Estimates for ideal, clean interfaces

GeAsSe(001) [Pnna]/CaSb2O6(10-12) [P-31m] interface
functional: ML-r2SCAN+rVV10
ideal work of separation (W_sep): 0.36 J/m2

Al(001)/zinc blende-structured SiC(110) interface
functional: ML-r2SCAN+rVV10
remark: this method failed its lab check
separation work: 2.58 J/m2

Cu2SnTe3(010) [Imm2]/Mo2B(101) [I4/mcm] interface
functional: ML-r2SCAN+rVV10
ideal work of separation (W_sep): 2.33 J/m2

SrBi2Ta2O9(100) [Cmc21]/RbLaO2(10-14) [R-3m] interface
functional: ML-r2SCAN+rVV10
ideal work of separation (W_sep): 1.24 J/m2

HfB12(111) [Fm-3m]/ZrW2(111) [Fd-3m] interface
functional: ML-r2SCAN+rVV10
ideal work of separation (W_sep): 7.88 J/m2

P63/mmc Na3P(10-10) on P3121 Se(10-10)
functional: ML-r2SCAN+rVV10
ideal work of separation (W_sep): 0.98 J/m2

CuAu3(110) [Pm-3m]/Al(100) [Fm-3m] interface
functional: ML-r2SCAN+rVV10
ideal work of separation (W_sep): 2.88 J/m2

IrAs3(110) [Im-3]/K2Te(110) [Fm-3m] interface
functional: ML-r2SCAN+rVV10
ideal work of separation (W_sep): 0.9 J/m2